ML-r2SCAN+rVV10 with HSE06 band edges predicts that 1L-ZrNCl in contact with Fe(100) (remark: this method failed a lab check) has an n-type SBH of -0.09 eV.
ML-r2SCAN+rVV10 with HSE06 band edges gives monolayer MoTe2 on CuZn(110) (remark: this method failed a lab check) an n-type SBH of 0.49 eV.
ML-r2SCAN+rVV10 with HSE06 band edges predicts that 1L-Sb2Te3 in contact with NbSe2 (remark: this method failed a lab check) has an n-type SBH of 0.55 eV.
ML-r2SCAN+rVV10 with HSE06 band edges predicts that 1L-SnS2 in contact with Cu3Au(111) (remark: this method failed a lab check) has an n-type SBH of 0.18 eV.
ML-r2SCAN+rVV10 with HSE06 band edges predicts that 1L-GaSe in contact with NiSi2(110) (remark: this method failed a lab check) has an n-type SBH of 1.31 eV.
ML-r2SCAN+rVV10 with HSE06 band edges gives 1L-BiOBr in contact with Cu(100) (remark: this method failed a lab check) an n-type SBH of -0.51 eV.
ML-r2SCAN+rVV10 with HSE06 band edges predicts that 1L-ZrSe2 in contact with Cu(100) (remark: this method failed a lab check) has an n-type SBH of 0.25 eV.
ML-r2SCAN+rVV10 with HSE06 band edges gives 1L-ZrNCl in contact with Ag(111) (remark: this method failed a lab check) an n-type SBH of 0.12 eV.
ML-r2SCAN+rVV10 with HSE06 band edges gives 1L-MoSe2 in contact with ZrC(100) (remark: this method failed a lab check) an n-type SBH of 0.34 eV.
ML-r2SCAN+rVV10 with HSE06 band edges predicts that 1L-WSe2 in contact with TiSe2 (remark: this method failed a lab check) has an n-type SBH of 1.80 eV.
ML-r2SCAN+rVV10 with HSE06 band edges predicts that 1L-SnO in contact with Sb(01-12) (remark: this method failed a lab check) has an n-type SBH of 1.90 eV.
ML-r2SCAN+rVV10 with HSE06 band edges gives monolayer ZrS3 on ZrN(100) (remark: this method failed a lab check) an n-type SBH of 0.19 eV.